- Mn3Ga8Cu9Ni3Pt in P2: ML-r²SCAN D(EF) 0.338 per eV per atom
- Y2Al2Zn17Co17 in Pmmm: ML-r²SCAN D(EF) 0.416 per eV per atom
- orthorhombic Sc2 Se1 Sn1 in Cmcm, #63: ML-r²SCAN D(EF) 0.571 per eV per atom
- Ba2RhPtZn6 in Fm-3m: ML-r²SCAN D(EF) 0.332 per eV per atom
- tetragonal Al1 Ni3 Pt4 in I4/mmm, #139: ML-r²SCAN D(EF) 0.79 per eV per atom
- orthorhombic Ga1 Ni3 in Pmmn, #59: ML-r²SCAN D(EF) 0.76 per eV per atom
- monoclinic Au5 Pd1 Sn6 in C2/m, #12: ML-r²SCAN D(EF) 0.398 per eV per atom
- orthorhombic Be2 Ge4 La3 Ni2 in Immm, #71: ML-r²SCAN D(EF) 0.485 per eV per atom